Compound	Theory	Remark	n-SBH [eV]
6H-SiC (000-1) covered by TiN	ML-r²SCAN with HSE06 band edges	this method failed a lab check	0.65
NbAl3 on SiGe(110)	ML-r²SCAN with HSE06 band edges	this method failed a lab check	0.59
AlSb (001) covered by Ti<sub>2</sub>N	ML-r²SCAN with HSE06 band edges	this method failed a lab check	1.03
InP (100) covered by TiPt<sub>8</sub>	ML-r²SCAN with HSE06 band edges	this method failed a lab check	0.42